Estimates for ideal, clean interfaces

## SrTl(110) on monoclinic Ga₂O₃(100)
estimated r2SCAN+rVV10 results
remark: this method failed a lab check: work of separation
work of interfacial separation: 1.2 J/m^2

## Pt₂Si(112) on RuB₂(110)
estimated r2SCAN+rVV10 results
work of interfacial separation: 3.39 J/m^2

## NiAl(110) on Sc₂C(0001)
estimated r2SCAN+rVV10 results
work of interfacial separation: 3.25 J/m^2

## Nb₃Se₄(101̄0) on MgCu₂(100)
estimated r2SCAN+rVV10 results
work of interfacial separation: 1.44 J/m^2

## P63/mmc Co(10-10) on P42/mnm IrO2(110)
estimated r2SCAN+rVV10 results
work of interfacial separation: 2.63 J/m^2

## P6/mmm LaGa2(10-11) on R-3m Bi(0001)
estimated r2SCAN+rVV10 results
work of interfacial separation: 0.89 J/m^2

## Sr₂Si(001) on PtS(112)
estimated r2SCAN+rVV10 results
work of interfacial separation: 2.34 J/m^2

## P63/mmc Ta2GaC(0001) on C2/c BiVO4(110)
estimated r2SCAN+rVV10 results
remark: this method failed a lab check: work of separation
work of interfacial separation: 2.85 J/m^2

## HfMo₂(100) on Al(111)
estimated r2SCAN+rVV10 results
work of interfacial separation: 4.28 J/m^2

## P-6m2 WC(10-10) on Fm-3m SrO(100)
estimated r2SCAN+rVV10 results
remark: this method failed a lab check: work of separation
work of interfacial separation: 0.81 J/m^2

## HoTl(100) on Ba₃P₄(110)
estimated r2SCAN+rVV10 results
remark: this method failed a lab check: work of separation
work of interfacial separation: 1.82 J/m^2

## Fm-3m LiI(100) on Fd-3m ZnFe2O4(100)
estimated r2SCAN+rVV10 results
work of interfacial separation: 1.14 J/m^2

## Sr₃Ti₂O₇(001) on ZrSe₂(0001)
estimated r2SCAN+rVV10 results
work of interfacial separation: 0.45 J/m^2

## Zr₅Te₄(100) on YFeO₃(001)
estimated r2SCAN+rVV10 results
remark: this method failed a lab check: work of separation
work of interfacial separation: 1.35 J/m^2

## Fm-3m Pd(111) on Pbca ZnAs(100)
estimated r2SCAN+rVV10 results
remark: this method failed a lab check: work of separation
work of interfacial separation: 2.54 J/m^2

## Pt₂Si₃(101̄0) on LaS(100)
estimated r2SCAN+rVV10 results
work of interfacial separation: 1.75 J/m^2

## FeRh(110) on RuAl(111)
estimated r2SCAN+rVV10 results
work of interfacial separation: 4.35 J/m^2

## I41md TaP(101) on Pm-3n Mo3Si(111)
estimated r2SCAN+rVV10 results
work of interfacial separation: 3.97 J/m^2

## AlP(110) on SiS₂(100)
estimated r2SCAN+rVV10 results
work of interfacial separation: 0.17 J/m^2

## P-4m2 HgCdTe2(100) [zincblende (110)] on Pnnm PtO2(010)
estimated r2SCAN+rVV10 results
work of interfacial separation: 1.53 J/m^2

## R-3c Al2O3(11-23) on I-42d CaGeN2(110)
estimated r2SCAN+rVV10 results
work of interfacial separation: 1.99 J/m^2

## Al(001) on HfO2(001) (tetragonal zirconia structure)
estimated r2SCAN+rVV10 results
remark: this method failed a lab check: a work of adhesion's change between two substrates
work of separation (WoS): 1.13 J/m^2

## NbSe₂(0001) on Co₂MnSi(111)
estimated r2SCAN+rVV10 results
work of interfacial separation: 2.08 J/m^2

## TaB₂(0001) on Pd(111)
estimated r2SCAN+rVV10 results
work of interfacial separation: 5.62 J/m^2

## Ni₃Si(111) on YCu₅(112̄1)
estimated r2SCAN+rVV10 results
work of interfacial separation: 3.62 J/m^2

## K₃AuO(110) on MgTe(112̄0)
estimated r2SCAN+rVV10 results
work of interfacial separation: 0.21 J/m^2

## ScGe(001) on VRh₃(100)
estimated r2SCAN+rVV10 results
work of interfacial separation: 3.59 J/m^2

## Ca₂Ta₂O₇(110) on Cu₃VS₄(110)
estimated r2SCAN+rVV10 results
work of interfacial separation: 0.7 J/m^2

## NbC(100) on ScN(100)
estimated r2SCAN+rVV10 results
remark: this method failed a lab check: work of separation
work of interfacial separation: 3.29 J/m^2

## Ca(111) on ZrO2(001) (tetragonal zirconia structure)
estimated r2SCAN+rVV10 results
remark: this method failed a lab check: a work of adhesion's change between two substrates
work of separation (WoS): 1.55 J/m^2

## Ni₃Sn₄(100) on HfB₂(101̄1)
estimated r2SCAN+rVV10 results
work of interfacial separation: 3.19 J/m^2

## Rh₂O₃(100) on AlGaN₂(100) [wurtzite (11-20)]
estimated r2SCAN+rVV10 results
work of interfacial separation: 3.81 J/m^2